Estimated by a model fitted to DFT

| formula | system | theory | migration barrier [eV] |
|---|---|---|---|
| zircon-type ZrSiO4 | C diffusing interstitially, net charge 0 | ML-r2SCAN | 1.74 |
| zinc-blende boron nitride | diffusion of the Cl_N-V_N complex, singly negative | ML-r2SCAN | 6.18 |